These calculated values have been blurred a little, so none is exact

Formula  Space group  Case  Functional  Remark  Result
zinc-blende AlAs  -  Be on Al's site next to Si on Al's site  approximate HSE06  -  pair binding energy at total charge 0 0.06 eV
α-Al2O3  -  Ca_Al-Ga_Al pair  approximate HSE06  -  position of the +1/0 level above the VBM 0.38 eV
Y2O3  -  Ti interstitial, q = +2, bixbyite, unpaired electrons: 2  approximate r2SCAN  -  migration energy (in all three dimensions) 2.26 eV
CuAu-I ordered InGaAs2  -  1NN complex of a single As vacancy with the Ga vacancy, an ordered alloy  approximate HSE06  at or just beyond a band edge in HSE06  transition level above valence band (+1/0) 0.19 eV
monoclinic HfO2  -  nearest-neighbour configuration of substitutional Mg on the Hf site and Mg occupying one Hf site  approximate HSE06  the host may rearrange around Mg_Hf–Mg_Hf(-1)  position of the -1/-2 level above the VBM 1.14 eV
silicon  -  substitutional P on the Si sublattice beside P on the Si site  approximate HSE06  -  binding energy (positive if they attract) (P_Si(+1) + P_Si(+1) → P_Si–P_Si(+2)) -1.1 eV
4H-SiC  -  single C vacancy paired with the Cl-on-C substitution at nearest-neighbour distance  approximate HSE06  -  binding energy (positive if they attract) (Cl_C(+3) + v_C(0) → Cl_C–v_C(+3)) 1.19 eV
β-Si3N4  -  O interstitial with interstitial H as its nearest neighbour  approximate HSE06  the host may rearrange around H_i–O_i(-1)  location of ε(-1/-3) above the valence band edge 4.85 eV
cubic diamond (C)  -  extra C atom between lattice sites adjacent to the Al-on-C substitution  approximate HSE06  -  neutral complex dissociation energy 3.01 eV
Hf0.5Zr0.5O2 in hafnia's polar orthorhombic form, with Hf and Zr in alternate (001) planes  -  N_O-Si_Hf complex  approximate HSE06  N_O–Si_Hf(+5) has rearranged away from the named sites; N_O–Si_Hf(+5) may not be converged; N_O–Si_Hf(+4) has rearranged away from the named sites  +5/+4 level relative to the VBM 1.03 eV
α-quartz SiO2  P3221  N on O's site next to N on O's site  approximate HSE06  -  binding energy for N_O(-1) + N_O(-1) → N_O–N_O(-2) -0.99 eV
garnet Y3Al5O12  -  Ti in interstitial configuration with charge +2, unpaired electrons: 2  approximate HSE06  -  migration barrier (in all three dimensions) 0.43 eV
hexagonal La2O3  P-3m1  nearest-neighbour pair of N on the O sublattice and the Zr-on-La substitution  approximate HSE06  -  binding energy with the Fermi level at mid-gap 0.15 eV
AlN  P63mc  Sc_Al bound to a nearest-neighbour Al vacancy with charge -3, wurtzite  approximate HSE06  -  kinetic barrier to long-range diffusion (within the (0 0 1) plane) 2.23 eV
β-Ga2O3  -  complex of Sn on the Ga site and a vacant Ga site  approximate HSE06  Sn_Ga–v_Ga(+2) can rearrange into a lower defect; the host may rearrange around Sn_Ga–v_Ga(+2); Sn_Ga–v_Ga can rearrange into a lower defect; v_Ga(+1) can rearrange into a lower defect; the host may rearrange around v_Ga(+1); v_Ga can rearrange into a lower defect  binding energy for Sn_Ga(+1) + v_Ga(+1) → Sn_Ga–v_Ga(+2) 0.43 eV
zircon-type ZrSiO4  -  substitutional La on the Zr sublattice  approximate HSE06  -  transition level below conduction band (+1/0) 6.87 eV
diamond-cubic Ge  Fd-3m  N on Ge's site next to Sn on Ge's site  approximate HSE06  -  binding energy (positive if they attract) (N_Ge(+1) + Sn_Ge(0) → N_Ge–Sn_Ge(+1)) 0.48 eV
bulk 2H-WS2  -  Cr atom at an interstitial site [+1], unpaired electrons: 5  approximate r2SCAN  -  migration barrier (within the (0 0 1) plane) 0.93 eV
wurtzite GaN  -  1NN complex of the H_i defect with substitutional Al on the Ga site  approximate HSE06  -  equilibrium binding energy at mid-gap 0.19 eV
zinc-blende InP  -  vacancy on the In site beside N on the P site  approximate HSE06  N_P–v_In(+1) can rearrange into a lower defect; the host may rearrange around N_P–v_In(+1); N_P–v_In can rearrange into a lower defect  ε(+1/-2) referenced to the valence band edge 0.62 eV
monoclinic ZrO2  -  1NN complex of C at a site normally held by O with a vacant O site  approximate HSE06  -  binding energy (positive if they attract) (C_O(-2) + v_O(+1) → C_O–v_O(-1)) 0.93 eV
h-BN  -  C at a N site  approximate HSE06  -  thermodynamic +1/0 level above the valence band 0.09 eV
GaP  F-43m  -1 state of Br in interstitial configuration, zinc-blende  approximate r2SCAN  The lowest form's or the saddle's largest moves, in the smaller cell and then in HSE06, add up to over 0.8 Å, so HSE06's value is less sure  migration energy (in all three dimensions) 1.28 eV
ZrN  Fm-3m  As hopping via vacancies, rock-salt, on N's site, paired with a vacancy of N  approximate r2SCAN  -  migration energy (in all three dimensions) 3.71 eV
cubic In2O3  -  nearest-neighbor pair of the In vacancy and Hf in place of one In atom  approximate HSE06  Hf_In–v_In(+2) can rearrange into a lower defect; the host may rearrange around Hf_In–v_In(+2); the host may rearrange around v_In(+1)  pair binding energy at total charge +2 0.4 eV
YF3  Pnma  Br_int in the -1 charge state, orthorhombic  approximate r2SCAN  -  diffusion barrier (within the (1 0 0) plane) 1.46 eV
InGaZnO4  P2/m  vacant Zn site beside N on the O site, an ordered alloy  approximate HSE06  the host may rearrange around N_O–v_Zn(+1); N_O–v_Zn can rearrange into a lower defect; the host may rearrange around v_Zn(+1); a lower state of v_Zn(+1) may be missing  charge-conserving binding energy for N_O(0) + v_Zn(+1) → N_O–v_Zn(+1) 2.64 eV
MgO  Fm-3m  nearest-neighbour pair of the Na_Mg substitutional defect and N substituting for O  approximate HSE06  -  ε(0/-1) − E_V 1.71 eV
anatase TiO2  -  Mg on Ti's site next to Nb on Ti's site  approximate HSE06  the host may rearrange around Mg_Ti–Nb_Ti(+2); the host may rearrange around Mg_Ti–Nb_Ti(+1)  transition level above valence band (+2/+1) 0.47 eV
rutile SnO2  P42/mnm  Al at a Sn site paired with Sb on the Sn site  approximate HSE06  -  binding energy (positive if they attract) (between neutral defects) 2.51 eV
rhombohedral LiTaO3  -  interstitial Ni atoms, q = 0  approximate HSE06  -  kinetic barrier to long-range diffusion (within the (0 0 1) plane) 0.11 eV
cubic Sc2O3  -  complex of substitutional Mg on the Sc sublattice and a Mg_Sc substitution  approximate HSE06  the host may rearrange around Mg_Sc–Mg_Sc(+2); the host may rearrange around Mg_Sc(+1)  binding energy evaluated at the host's own trapped hole's level 1.23 eV